Output of a DFT surrogate for materials that may not exist

crystal, symmetry, functional, ratio of bulk modulus to shear modulus
Zr₂ZnGa₃, "Cm, no. 8", ML-DFT-r2SCAN, 1.56
Mg₂Ir₃Sn, "R3̄m, no. 166", ML-DFT-r2SCAN, 2.96
Zr₂ScGe₂, "Immm, no. 71", ML-DFT-r2SCAN, 1.54
Zr₆RhAg₂, "P6̄2m, no. 189", ML-DFT-r2SCAN, 3.62
Th₂Rh₂Sn₂C, "C2/m, no. 12", ML-DFT-r2SCAN, 2.73
Mn₆In₂Ge₃Ir₅, "P2₁/m, no. 11", ML-DFT-r2SCAN, 2.42
Sn₂AuZn, "Pnma, no. 62", ML-r²SCAN+rVV10, 2.98
MgNi₂S₃(S₂), "Cmcm, no. 63", ML-r²SCAN+U, 2.30
SrNiH₃, "Pm3̄m, no. 221", ML-DFT-r2SCAN, 1.53
La₆Zn₂Ga₃Pt₄Au, "Pm, no. 6", ML-DFT-r2SCAN, 3.19
Zr₆YIn, "Pm3̄, no. 200", ML-DFT-r2SCAN, 1.98
La₆Al₇AgHg₂S₂₂, "P1̄, no. 2", ML-DFT-r2SCAN, 2.30
SmPdGe, "Pnma, no. 62", ML-DFT-r2SCAN, 2.22
Ca₄ZnGa, "P4/mmm, no. 123", ML-DFT-r2SCAN, 1.44
HfGe₂, "Cmcm, no. 63", ML-DFT-r2SCAN, 1.59
AlZnNi4B2, P3m1, ML-DFT-r2SCAN, 2.34